Approximate values from a learned model for known or invented materials.

[ML-r²SCAN] K2 O8 Ru3 in C2/m, No. 12: r2SCAN high-frequency relative permittivity = 7.80
[ML-HSE06] Ag1 S8 Se2 Tl1 in C2/m, No. 12: electronic dielectric constant = 6.68
[ML-r²SCAN] Cd2ScSbO6 in R3: r2SCAN high-frequency relative permittivity = 4.38
[ML-HSE06] AuBSe2 in Pna21: electronic dielectric constant = 8.8
[ML-r²SCAN] Fe1 O4 P1 in P-1, No. 2: r2SCAN high-frequency relative permittivity = 3.41
[ML-r²SCANh] Ca2 Cu1 Li1 S2 Se1 in P-3m1, No. 164: electronic dielectric constant = 5.16
[ML-PBEsol+U, on the structure from r²SCAN] Cd3 Mg1 O4 in I-42m, No. 121: electronic dielectric constant = 5.33
[ML-r²SCAN] SrCaLaBiO6 in Pc: r2SCAN high-frequency relative permittivity = 4.18
[ML-r²SCAN] Ca1 O2 Ra1 in P3_121, No. 152: r2SCAN high-frequency relative permittivity = 3.58
[ML-PBEsol] Br1 Er1 Mo1 O4 in P-1, No. 2: electronic dielectric constant = 3.97
[ML-HSE06] Nb2 O6 Sr1 in R-3, No. 148: electronic dielectric constant = 3.73
[ML-HSE06] Be9 N2 O6 in P6_3/mmc, No. 194: electronic dielectric constant = 3.21